MgZrN2 (space group I4_1/amd) | ML-r2SCAN (remark: without LO-TO splitting) | highest zone-center phonon frequency 576 cm⁻¹
Cs4HgAs2 (space group R-3m) | ML-r2SCAN+rVV10 | estimated band gap 0.9 eV